# Machine-learning estimates

Sr<sub>5</sub>TiFe<sub>3</sub>BiO<sub>12</sub> (P-1, no. 2) was studied in ML-r2SCAN+U+rVV10, where its hole mass equals 4.8 m_e.